monoclinic PuRbBr4 in #12
functional: ML-HSE06 hybrid DFT
predicted E_gap: 3.12 eV

orthorhombic NaK7Si4Se12 in #64
functional: an ML model of an optimally tuned hybrid with spin-orbit coupling
predicted E_gap: 4.26 eV